Neural-network predictions for materials that may not exist:

SnS monolayer in contact with Ir(111) was studied in ML-r2SCAN+rVV10, where its unrelaxed work of separation equals 1.86 J/m².

Within an ML model of the study of a defect (r2SCAN, against HSE06's band edges), Na at an interstitial site (Na_i) in MgSiAsP in I212121 (remark: further charges may be stable) is found to have a defect's formation energy in mid-gap, under the growth that favours it of 1.22 eV.